Estimated by a model fitted to DFT

Calculations on a complex of Te substituting for O and a Co interstitial in m-HfO2 with ML-HSE06 (remark: shallow levels aren't counted) yield a E(+3/+2) − E_VBM of 1.63 eV.